Machine-learning estimates, not calculations

## Ge3N4(10-10) grown on orthorhombic perovskite BaTiO3(010)
ML-r2SCAN+rVV10 results
ideal work of separation (W_sep): 1.91 J/m^2

## ErMg(111) grown on hexagonal C(0001)
ML-r2SCAN+rVV10 results
ideal work of separation (W_sep): 1.22 J/m^2

## LaZn(110) grown on Nb3S4(10-10)
ML-r2SCAN+rVV10 results
ideal work of separation (W_sep): 1.83 J/m^2

## IrGe4(0001) grown on Ti2O(01-11)
ML-r2SCAN+rVV10 results
ideal work of separation (W_sep): 3.21 J/m^2

## Co2Al9(001) grown on SrTiO3(100)
ML-r2SCAN+rVV10 results
remark: this method failed a lab check: work of separation
ideal work of separation (W_sep): 2.24 J/m^2

## Fm-3m NbN(100) on P-3m1 MgCl2(0001)
ML-r2SCAN+rVV10 results
remark: this method failed a lab check: work of separation
ideal work of separation (W_sep): 0.38 J/m^2

## Fm-3m Ca(100) on F-43m BP(100)
ML-r2SCAN+rVV10 results
remark: this method failed a lab check: work of separation
ideal work of separation (W_sep): 3 J/m^2

## Pm-3m TiIr3(110) on Fm-3m LiI(100)
ML-r2SCAN+rVV10 results
remark: this method failed a lab check: work of separation
ideal work of separation (W_sep): 1.12 J/m^2

## hexagonal CdSe(11-20) grown on Ag2BaSnSe4(001)
ML-r2SCAN+rVV10 results
ideal work of separation (W_sep): 0.62 J/m^2

## RuGa2(010) grown on SrGeTeO6(11-22)
ML-r2SCAN+rVV10 results
ideal work of separation (W_sep): 1.49 J/m^2

## NbGe2(10-10) grown on LaZn5(10-10)
ML-r2SCAN+rVV10 results
ideal work of separation (W_sep): 2.95 J/m^2

## Ni3N(0001) grown on ThIr5(0001)
ML-r2SCAN+rVV10 results
ideal work of separation (W_sep): 4.99 J/m^2

## BiNbO4(010) grown on ZnFe2O4(111)
ML-r2SCAN+rVV10 results
ideal work of separation (W_sep): 1.24 J/m^2

## AlP(110) grown on TeO3(01-12)
ML-r2SCAN+rVV10 results
ideal work of separation (W_sep): 3.18 J/m^2

## V3S(100) grown on Na4OI2(001)
ML-r2SCAN+rVV10 results
remark: this method failed a lab check: work of separation
ideal work of separation (W_sep): 0.76 J/m^2

## PtSn(10-10) grown on BaMg2Sb2(0001)
ML-r2SCAN+rVV10 results
remark: this method failed a lab check: work of separation
ideal work of separation (W_sep): 1.36 J/m^2

## P-6m2 WC(10-10) on I-42m Cu2CdGeTe4(001)
ML-r2SCAN+rVV10 results
remark: this method failed a lab check: work of separation
ideal work of separation (W_sep): 1.11 J/m^2

## Co2AlSi2(01-11) grown on GaSb(100)
ML-r2SCAN+rVV10 results
remark: this method failed a lab check: work of separation
ideal work of separation (W_sep): 1.42 J/m^2

## BaZnOS(110) grown on hexagonal CdS(10-10)
ML-r2SCAN+rVV10 results
ideal work of separation (W_sep): 0.94 J/m^2

## P63/mmc Tc(0001) on R-3 MgPSe3(0001)
ML-r2SCAN+rVV10 results
remark: this method failed a lab check: work of separation
ideal work of separation (W_sep): 2.22 J/m^2

## Pt2Si3(10-10) grown on CoAl(100)
ML-r2SCAN+rVV10 results
ideal work of separation (W_sep): 4.93 J/m^2

## Pm-3m ThTe(110) on P4/nmm NaMgAs(101)
ML-r2SCAN+rVV10 results
remark: this method failed a lab check: work of separation
ideal work of separation (W_sep): 0.84 J/m^2

## Ti8Se3(20-1) grown on Fe3Al2Si3(001)
ML-r2SCAN+rVV10 results
remark: this method failed a lab check: work of separation
ideal work of separation (W_sep): 3.93 J/m^2

## Mg3Sb2(10-11) grown on KErTe2(10-11)
ML-r2SCAN+rVV10 results
ideal work of separation (W_sep): 0.59 J/m^2

## FePt(001) grown on GaAs(100)
ML-r2SCAN+rVV10 results
remark: this method failed a lab check: work of separation
ideal work of separation (W_sep): 3.39 J/m^2

## FeAl3Si2(001) grown on Au(100)
ML-r2SCAN+rVV10 results
ideal work of separation (W_sep): 3.55 J/m^2

## R-3c Ti2O3(01-12) on P43212 SiO2(001)
ML-r2SCAN+rVV10 results
remark: this method failed a lab check: work of separation
ideal work of separation (W_sep): 2.62 J/m^2

## RbHoS2(10-14) grown on InSb(111)A
ML-r2SCAN+rVV10 results
ideal work of separation (W_sep): 0.6 J/m^2

## LaRh(010) grown on LaOS(111)
ML-r2SCAN+rVV10 results
remark: this method failed a lab check: work of separation
ideal work of separation (W_sep): 1.75 J/m^2

## Pnma Pt2Ge3(100) on P63/mmc Tc(0001)
ML-r2SCAN+rVV10 results
ideal work of separation (W_sep): 3.32 J/m^2

## Cu2ZnGeTe4(001) grown on Si(100)
ML-r2SCAN+rVV10 results
ideal work of separation (W_sep): 1.47 J/m^2

## YB2(10-11) grown on HgIn(10-14)
ML-r2SCAN+rVV10 results
ideal work of separation (W_sep): 1.86 J/m^2